Estimates for ideal, clean interfaces

| formula | theory | remark | separation work [J m-2] |
|---|---|---|---|
| cubic AgBr (100)/tetragonal CuAlSe2 (110) interface | ML-predicted r2SCAN+rVV10 | - | 0.57 |
| I4/mmm TaNi2(110) on R-3m RbTmS2(10-11) | ML-predicted r2SCAN+rVV10 | this method failed a lab check: work of separation | 1.25 |